Machine-learning estimates, not calculations

Formula; Space group; System; Method; Remark; Result
cubic Sc2O3; Ia-3; Ga on Sc's site next to N on O's site; ML-predicted HSE06; -; E_bind (positive if bound) for neutral pair from neutral constituents 0.42 eV
alpha-Al2O3; R-3c; Re dopant on an Al site complexed with a Fe dopant on an Al site; ML-estimated HSE06; -; E_bind (positive if bound) for Fe_Al[2−] + Re_Al[2−] ⇌ (Fe_Al–Re_Al)[4−] -0.22 eV
alpha-quartz O2Si; P3221; Mg dopant on a Si site complexed with a Fe dopant on a Si site; estimated HSE06; -; E_bind (positive if bound) for neutral pair from neutral constituents 1.96 eV
GaInO4Zn; P2/m; Li interstitial complexed with a P dopant on an In site, an ordered alloy; surrogate HSE06; shallow levels aren't counted; charge-state transition level (3+/+) referenced to the VBM 2.43 eV
cubic GaP; -; Zn dopant on a Ga site complexed with a Re dopant on a Ga site; ML-HSE06; -; E_bind (positive if bound) for Re_Ga[+] + Zn_Ga[−] ⇌ (Re_Ga–Zn_Ga)[0] 0.43 eV
monoclinic ZrO2; P21/c; In on Zr's site next to Te on O's site; surrogate HSE06; -; E_bind (positive if bound) for In_Zr[−] + Te_O[6+] ⇌ (In_Zr–Te_O)[5+] 1.88 eV
monoclinic HfO2; P21/c; Y dopant on a Hf site complexed with a P dopant on an O site; surrogate HSE06; -; E_bind (positive if bound) for P_O[7+] + Y_Hf[−] ⇌ (P_O–Y_Hf)[6+] 1.8 eV
HfZrO4; Pc; Ca on Hf's site next to Mn on Zr's site, an ordered alloy; estimated HSE06; -; E_bind (positive if bound) for neutral pair from neutral constituents 0.76 eV
2H-AlN; -; W dopant on an Al site complexed with a W dopant on an Al site; surrogate HSE06; shallow levels aren't counted; charge-state transition level (5+/4+) referenced to the VBM 0.69 eV
romarchite (OSn); -; Mn interstitial complexed with a W dopant on a Sn site; ML-predicted HSE06; -; E_bind (positive if bound) for W_Sn[0] + Mn_i[+] ⇌ (W_Sn–Mn_i)[+] 0.66 eV
GaAs; F-43m; P migration by the vacancy mechanism, zinc-blende, on As's site, paired with a vacancy of As, charge +3; ML-HSE06; -; migration barrier 2.05 eV
c-In2O3; -; Li interstitial complexed with an O vacancy; ML-predicted HSE06; shallow levels aren't counted; charge-state transition level (2+/+) referenced to the VBM 2.27 eV
zinc-blende SZn; F-43m; K interstitial complexed with a Zn vacancy; ML-HSE06; -; E_bind (positive if bound) for V_Zn[2−] + K_i[+] ⇌ (V_Zn–K_i)[−] 1.89 eV
antiferrodistortive O3SrTi; -; O vacancy complexed with a Ga dopant on a Ti site; surrogate HSE06; -; E_bind (positive if bound) for EF at midgap 0.2 eV
sinoite (N2OSi2); -; Sc dopant on a Si site complexed with a Ga dopant on an O site; ML-predicted HSE06; shallow levels aren't counted; charge-state transition level (2+/+) referenced to the VBM 1.78 eV
zinc-blende InP; F-43m; interstitial P complexed with a Zn dopant on an In site; surrogate HSE06; -; E_bind (positive if bound) for Zn_In[−] + P_i[+] ⇌ (Zn_In–P_i)[0] 0.88 eV
c-Si; -; Fe interstitial complexed with a substitutional As impurity; estimated HSE06; -; E_bind (positive if bound) for As_Si[+] + Fe_i[+] ⇌ (As_Si–Fe_i)[2+] -0.45 eV
beta-Ga2O3; -; Ga vacancy complexed with a Nb dopant on a Ga site; estimated HSE06; -; E_bind (positive if bound) for Fermi level at the host's own trapped hole's level -0.76 eV
alpha-quartz GeO2; P3121; Ga dopant on a Ge site complexed with a Cd dopant on a Ge site; estimated HSE06; -; E_bind (positive if bound) for Cd_Ge[2−] + Ga_Ge[−] ⇌ (Cd_Ge–Ga_Ge)[3−] -1.52 eV
MgO; Fm-3m; C on Mg's site next to a vacancy of O; estimated HSE06; shallow levels aren't counted; charge-state transition level (0/−) referenced to the VBM 5.52 eV
diamond-cubic Ge; Fd-3m; N interstitial complexed with a substitutional I impurity; ML-HSE06; -; E_bind (positive if bound) for neutral pair from neutral constituents 1.21 eV
wurtzite GaN; P63mc; O on N's site next to Y on Ga's site; ML-estimated HSE06; -; E_bind (positive if bound) for neutral pair from neutral constituents 0.45 eV
zinc-blende BN; -; Cd diffusing interstitially, 2+ charge state; estimated r2SCAN; -; migration barrier 1.74 eV
4H-CSi; -; vacancy-mediated Y diffusion on the Si sublattice, 2- charge state; ML-predicted r2SCAN; -; migration barrier 3.63 eV
zinc-blende AlAs; F-43m; Ga on Al's site next to interstitial Cr; ML-HSE06; shallow levels aren't counted; charge-state transition level (+/0) under the CBM 0.69 eV
Cu2O; Pn-3m; Na dopant on a Cu site complexed with an In dopant on a Cu site; ML-estimated HSE06; shallow levels aren't counted; charge-state transition level (+/0) referenced to the VBM 1.24 eV
zinc-blende AsB; -; Ti diffusing interstitially, 2+ charge state; ML-predicted r2SCAN; -; migration barrier 2.58 eV
CuAu-I ordered As2GaIn; -; Cl interstitial complexed with a Ge dopant on an In site, an ordered alloy; ML-HSE06; shallow levels aren't counted; charge-state transition level (2+/0) referenced to the VBM 0.12 eV
molybdenite (MoS2); P63/mmc; Be interstitial complexed with a Sr dopant on a Mo site; ML-HSE06; -; E_bind (positive if bound) for neutral pair from neutral constituents 3.2 eV
fcc Ir; -; vacancy-mediated Re diffusion on the Ir sublattice; surrogate r2SCAN; -; migration barrier 2.58 eV
HfO4Si; I41/amd; Sr dopant on a Si site complexed with a Se dopant on an O site; ML-HSE06; shallow levels aren't counted; charge-state transition level (3+/2+) referenced to the VBM 0.96 eV
tungstenite (S2W); P63/mmc; Hf dopant on a W site complexed with a C dopant on a S site; ML-predicted HSE06; -; E_bind (positive if bound) for EF at the VBM 0.51 eV